Learned estimates of DFT results for materials that may not exist:

crystal, method, remark, valence band offset of the first layer with respect to the second layer [eV]
"junction between PbSn0.5Hf0.5O3 and YScO3, strained to BaSnO3 (001)", an ML model of a dielectric-dependent hybrid+SOC, this method failed a lab check, 0.5
"junction between Ag0.5K0.5TaO3 and CaSnO3, strained to KNbO3 (001)", an ML model of a dielectric-dependent hybrid+SOC, this method failed a lab check, 0.9
PbHf0.75Sn0.25O3/KTaO3 on KTa0.25Nb0.75O3(001), an ML model of a dielectric-dependent hybrid+SOC, this method failed a lab check, 0.8
β-Al1.25Ga0.75O3/β-Al1.5Ga0.5O3 on β-Ga2O3(−201), an ML model of a dielectric-dependent hybrid+SOC, this method failed a lab check, 0.1
"junction between β-Al0.5In0.25Ga1.25O3 and β-AlGa0.75In0.25O3, strained to β-AlGaO3 (010)", an ML model of a dielectric-dependent hybrid+SOC, this method failed a lab check, 0.2
"junction between KNbO3 and NaSb0.25Nb0.75O3, strained to Ba0.5Ca0.5TiO3 (001)", an ML model of a dielectric-dependent hybrid+SOC, this method failed a lab check, 0.2
"junction between Ca0.5Sr0.5TiO3 and LaSc0.25Al0.75O3, strained to SrGeO3 (001)", an ML model of a dielectric-dependent hybrid+SOC, this method failed a lab check, 0.1
Ba0.5Pb0.5HfO3/SrZr0.25Hf0.75O3 on Sr0.5Pb0.5Sn0.25Ti0.75O3(001), an ML model of a dielectric-dependent hybrid+SOC, this method failed a lab check, 1.0
"junction between NaTaO3 and Ba0.5Pb0.5Hf0.25Ti0.75O3, strained to CaTiO3 (001)", an ML model of a dielectric-dependent hybrid+SOC, this method failed a lab check, -1.5
β-Al0.25Ga1.75O3/β-Ga2O3 on β-AlIn0.25Ga0.75O3(−201), an ML model of a dielectric-dependent hybrid+SOC, this method failed a lab check, 0.0
BiGaO3/KTa0.75Sb0.25O3 on BiAl0.75Lu0.25O3(001), an ML model of a dielectric-dependent hybrid+SOC, this method failed a lab check, 1.4
"junction between La0.5Bi0.5Ga0.75In0.25O3 and LaGaO3, strained to SrTiO3 (001)", an ML model of a dielectric-dependent hybrid+SOC, this method failed a lab check, 0.8
CaSn0.75Ge0.25O3/Sr0.5Pb0.5ZrO3 on KNb0.75Sb0.25O3(001), an ML model of a dielectric-dependent hybrid+SOC, this method failed a lab check, -1.6
"junction between PbSn0.25Zr0.75O3 and SrHf0.25Zr0.75O3, strained to Ca0.5Pb0.5HfO3 (001)", an ML model of a dielectric-dependent hybrid+SOC, this method failed a lab check, 1.2
"junction between β-Al1.25In0.5Ga0.25O3 and β-Ga0.75Al1.25O3, strained to β-Al1.25In0.5Ga0.25O3 (010)", an ML model of a dielectric-dependent hybrid+SOC, this method failed a lab check, -0.1
SrSnO3/LaScO3 on PbSnO3(001), an ML model of a dielectric-dependent hybrid+SOC, this method failed a lab check, -0.6
β-Al1.25Ga0.75O3/β-Al1.25In0.5Ga0.25O3 on β-Al0.25In0.25Ga1.5O3(−201), an ML model of a dielectric-dependent hybrid+SOC, this method failed a lab check, -0.3
"junction between β-Ga0.5Al1.5O3 and β-Ga1.75In0.25O3, strained to β-Ga2O3 (001)", an ML model of a dielectric-dependent hybrid+SOC, this method failed a lab check, -0.3
"junction between Pb0.5Sr0.5HfO3 and NaSbO3, strained to LSAT (001)", an ML model of a dielectric-dependent hybrid+SOC, this method failed a lab check, 1.9
"junction between β-Ga1.75In0.25O3 and β-Ga0.5Al1.5O3, strained to β-AlIn0.25Ga0.75O3 (−201)", an ML model of a dielectric-dependent hybrid+SOC, this method failed a lab check, 0.5
NaTaO3/SrTiO3 on La0.5Bi0.5AlO3(001), an ML model of a dielectric-dependent hybrid+SOC, this method failed a lab check, -0.6
"junction between β-Al1.5In0.25Ga0.25O3 and β-AlGa0.5In0.5O3, strained to β-Al1.25In0.5Ga0.25O3 (001)", an ML model of a dielectric-dependent hybrid+SOC, this method failed a lab check, -0.3
"junction between β-Ga0.5Al1.5O3 and β-AlGa0.5In0.5O3, strained to β-Al1.5Ga0.5O3 (010)", an ML model of a dielectric-dependent hybrid+SOC, this method failed a lab check, -0.2
β-Al0.25In0.5Ga1.25O3/β-Al0.25Ga1.75O3 on β-Ga2O3(−201), an ML model of a dielectric-dependent hybrid+SOC, this method failed a lab check, 0.4